# Predictions of a model fitted to DFT for materials that may not exist (not first-principles results)

Compound, Symmetry, System, Functional, Remark, Result
Sb, R-3m, dilute Si solute, ML-r2SCAN+rVV10, -, enthalpy of dissolution of the solute from its elemental form 0.69 eV
Ag(111) on YTaO4(010) (M′-fergusonite structure), -, -, ML-r2SCAN+rVV10 with HSE06 band edges, -, electron barrier height 1.19 eV
La3BiC3, C2/m, "interstitial Bi, in the growth that favours it most", ML-r2SCAN with HSE06 band edges, further charges may be stable, defect formation energy at mid-gap 2.29 eV
Hf3Hg2C2(0001) slab, R-3m, -, ML-r2SCAN meta-GGA, -, electron work function 4.29 eV
In0.875Ga0.125As0.875Sb0.125/Hg0.0625Cd0.5625Mg0.375Se on AlP0.125Sb0.875(110), -, -, ML-HSE06+SOC, this method failed a lab check, band offset VBM(In0.875Ga0.125As0.875Sb0.125) − VBM(Hg0.0625Cd0.5625Mg0.375Se) 1.24 eV
CuSnTeSe, R3m, -, ML-r2SCAN meta-GGA, without LO-TO splitting, maximum zone-center phonon frequency (no LO-TO splitting) 188 1/cm
P-62m CaAgAs(10-10) on Pnma MoO3(100), -, -, ML-r2SCAN+rVV10 with HSE06 band edges, -, band offset VBM(CaAgAs) − VBM(MoO3) 3.26 eV
Tl3Sr2YO8(001) slab, P2_1/m, from the bulk band edges, ML-HSE06 hybrid DFT, -, ionisation energy 6.16 eV
Pnma Ni2Si(101) on Fm-3m PbSe(100), -, -, ML-r2SCAN+rVV10, this method failed a lab check, work of separation W_sep 1.40 J m⁻²
CdAg3Rh3, R-3m, -, ML-r2SCAN meta-GGA, -, estimated band gap 0.00 eV
LiRhH2, I41/amd, -, ML-r2SCAN meta-GGA, -, compression modulus 110 GPa
Cr3B, Pnma, -, ML-r2SCAN meta-GGA, without LO-TO splitting, maximum zone-center phonon frequency (no LO-TO splitting) 643 1/cm